Neural-network predictions for materials that may not exist:

Compound & Space group & Case & Method & VBM depth below vacuum [eV] \\
\hline
tetragonal Fr$_{3}$TcF$_{7}$ & P4/mbm & (100) slab, from the bulk band edges & ML-HSE06 & 5.88 \\
tetragonal LuMnF$_{6}$ & I4/mmm & (001) slab, from the bulk band edges & ML-r2SCAN+U & 8.22 \\
Ba3InBi3 & P21/c & (001) surface, from the bulk band edges & ML-r2SCAN+rVV10 & 3.09 \\
tetragonal BaHfP$_{2}$ & P4/nmm & (001) slab, from the bulk band edges & ML-HSE06 & 2.92 \\
monoclinic BaSrSiS$_{4}$ & P2$_{1}$ & (10$\bar{1}$) slab, from the bulk band edges & ML-r2SCAN+rVV10 & 4.82 \\
cubic Rb$_{2}$BeSnTe$_{4}$ & P$\bar{4}$3m & (310) slab, from the bulk band edges & ML-HSE06 & 4.99 \\
cubic YPdSb & F$\bar{4}$3m & (110) slab, from the bulk band edges & ML-HSE06 & 3.69 \\
monoclinic LiCd$_{2}$AlSiP$_{4}$ & C2 & (101) slab, from the bulk band edges & ML-r²SCAN & 5.40 \\
monoclinic ordered Hg$_{0.4}$Cd$_{0.4}$Zn$_{0.2}$Se & C2 & (30$\bar{1}$) slab, from the bulk band edges & ML-HSE06 & 6.00 \\
orthorhombic CsPbPS$_{4}$ & Pna2$_{1}$ & (110) slab, from the bulk band edges & ML-HSE06 & 5.50 \\
orthorhombic MgHg$_{2}$S$_{3}$ & Imm2 & (100) slab, from the bulk band edges & ML-HSE06 & 6.47 \\
trigonal SrOs$_{2}$O$_{6}$ & P$\bar{3}$1m & (10$\bar{1}$1) slab, from the bulk band edges & ML-HSE06 & 6.53 \\